Surrogate-model predictions

Compound & Method & Remark & Work of separation [J/m2] \\
\hline
Ni$_3$Sn$_4$(100) [C2/m]/ZrTe(11-20) [P-6m2] junction & ML-estimated r²SCAN+rVV10 & - & 1.92 \\
Co$_2$MnGa(110) [Fm-3m]/RbHoS$_2$(10-14) [R-3m] junction & ML-estimated r²SCAN+rVV10 & this method failed a lab check: work of separation & 1.21 \\
Nb$_5$Se$_4$(100) [I4/m]/ScPt(110) [Pm-3m] junction & ML-estimated r²SCAN+rVV10 & - & 1.06 \\
ZnO(0001)B [P6$_3$mc]/Al$_4$C$_3$(0001) [R-3m] junction & ML-estimated r²SCAN+rVV10 & - & 2.11 \\
PdGe(011) [Pnma]/Ta$_4$AlC$_3$(0001) [P6$_3$/mmc] junction & ML-estimated r²SCAN+rVV10 & - & 3.29 \\
Ti$_2$O(01-11) [P-3m1]/SrCu$_2$O$_2$(100) [I4$_1$/amd] junction & ML-estimated r²SCAN+rVV10 & this method failed a lab check: work of separation & 1.85 \\
Pd(111) [Fm-3m]/Ta$_2$N(10-10) [P-31m] junction & ML-estimated r²SCAN+rVV10 & - & 4.72 \\
CoGa$_3$(001) [P4$_2$/mnm]/PrHg(100) [Pm-3m] junction & ML-estimated r²SCAN+rVV10 & - & 3.02 \\